Machine-learning estimates, not calculations

| Formula | Functional | Work of separation [J m-2] |
|---|---|---|
| Gd3NbO7(010)/NaMgF3(101) interface | ML-predicted r2SCAN+rVV10 | 1.16 |